ML estimates (not calculations):

We ran ML-r²SCAN+rVV10 on quartz-type SiO2(0001) with an Al3Sc(111) overlayer (remark: this method failed a lab check) and found that its work of adhesion (at most twice the metal's surface energy) is 0.25 J/m². We ran ML-r²SCAN+rVV10 on C49-type TiSi2(001) with a Ce(111) overlayer (remark: this method failed a lab check) and found that its work of adhesion (at most twice the metal's surface energy) is 2.8 J/m². When TiN(110) with a Pd(111) overlayer is calculated with ML-r²SCAN+rVV10 (remark: this method failed a lab check), the work of adhesion (at most twice the metal's surface energy) is 3.7 J/m². We ran ML-r²SCAN+rVV10 on KBr(001) with an AgMg(110) overlayer (remark: this method failed a lab check) and found that its work of adhesion (at most twice the metal's surface energy) is 0.31 J/m². When Tl(0001) on Sr-ended SrHfO3(101) (orthorhombic perovskite structure) is calculated with ML-r²SCAN+rVV10 (remark: this method failed a lab check), the work of adhesion (at most twice the metal's surface energy) is 0.6 J/m². When Fe(110) on MoB2(01−12) (rhombohedral MoB2 structure) is calculated with ML-r²SCAN+rVV10 (remark: this method failed a lab check), the work of adhesion (at most twice the metal's surface energy) is 4.2 J/m². We ran ML-r²SCAN+rVV10 on Rh(111) on TaN-ended TaN(11−21) (ε-TaN structure) (remark: this method failed a lab check) and found that its work of adhesion (at most twice the metal's surface energy) is 3.9 J/m². We ran ML-r²SCAN+rVV10 on Al-terminated Nb2AlC(0001) with an Au(111) overlayer (remark: this method failed a lab check) and found that its work of adhesion (at most twice the metal's surface energy) is 2.4 J/m². We ran ML-r²SCAN+rVV10 on B2O3(01−11) with a W(110) overlayer (remark: this method failed a lab check) and found that its work of adhesion (at most twice the metal's surface energy) is 0.7 J/m². When Ir(111) on C-ended Ti3AlC(001) (antiperovskite structure) is calculated with ML-r²SCAN+rVV10 (remark: this method failed a lab check), the work of adhesion (at most twice the metal's surface energy) is 4.6 J/m². When Zr-terminated CaZrO3(010) with a Cu(001) overlayer is calculated with ML-r²SCAN+rVV10 (remark: this method failed a lab check), the work of adhesion (at most twice the metal's surface energy) is 1.3 J/m². We ran ML-r²SCAN+rVV10 on Ti5Si3(10−10) with a Sr(111) overlayer (remark: this method failed a lab check) and found that its work of adhesion (at most twice the metal's surface energy) is 0.9 J/m². When MoB2(01−12) with a Pd(111) overlayer is calculated with ML-r²SCAN+rVV10 (remark: this method failed a lab check), the work of adhesion (at most twice the metal's surface energy) is 3.8 J/m². We ran ML-r²SCAN+rVV10 on polar orthorhombic hafnia-type HfO2(100) with a Pd(111) overlayer (remark: this method failed a lab check) and found that its work of adhesion (at most twice the metal's surface energy) is 1.3 J/m². We ran ML-r²SCAN+rVV10 on MgWO4(−111) with an Os(0001) overlayer (remark: this method failed a lab check) and found that its work of adhesion (at most twice the metal's surface energy) is 1.2 J/m². We ran ML-r²SCAN+rVV10 on NbSi2(0001) with a Rh(111) overlayer (remark: this method failed a lab check) and found that its work of adhesion (at most twice the metal's surface energy) is 5 J/m². We ran ML-r²SCAN+rVV10 on BaO-terminated BaTiO3(001) with a Sn(100) overlayer (remark: this method failed a lab check) and found that its work of adhesion (at most twice the metal's surface energy) is 0.5 J/m². We ran ML-r²SCAN+rVV10 on B-terminated TaB2(0001) with a Re(0001) overlayer (remark: this method failed a lab check) and found that its work of adhesion (at most twice the metal's surface energy) is 4.6 J/m². When Ca(111) on Ru-ended RuSi(111) (caesium chloride structure) is calculated with ML-r²SCAN+rVV10 (remark: this method failed a lab check), the work of adhesion (at most twice the metal's surface energy) is 1.1 J/m². We ran ML-r²SCAN+rVV10 on YF3(111) with an Ag(111) overlayer (remark: this method failed a lab check) and found that its work of adhesion (at most twice the metal's surface energy) is 0.48 J/m². When BaWO4(001) with an Os(0001) overlayer is calculated with ML-r²SCAN+rVV10 (remark: this method failed a lab check), the work of adhesion (at most twice the metal's surface energy) is 0.8 J/m². We ran ML-r²SCAN+rVV10 on Re(0001) on LaOBr(001) (matlockite structure) (remark: this method failed a lab check) and found that its work of adhesion (at most twice the metal's surface energy) is 0.5 J/m². We ran ML-r²SCAN+rVV10 on Al-terminated Nb2AlC(0001) with a RuAl(110) overlayer (remark: this method failed a lab check) and found that its work of adhesion (at most twice the metal's surface energy) is 4.2 J/m². We ran ML-r²SCAN+rVV10 on TiAl-terminated Ti3AlN(111) with an Au(001) overlayer (remark: this method failed a lab check) and found that its work of adhesion (at most twice the metal's surface energy) is 2.8 J/m².